Estimated by a model fitted to DFT

crystal; functional; remark; interface separation energy [J/m^2]
orthorhombic scandium monogermanide (111) on a hexagonal vanadium aluminum carbide (10-10) substrate; ML-r2SCAN+rVV10; -; 1.83
tetragonal tin (101) on a monoclinic gallium oxide (100) substrate; ML-r2SCAN+rVV10; this method failed a lab check: work of separation; 0.44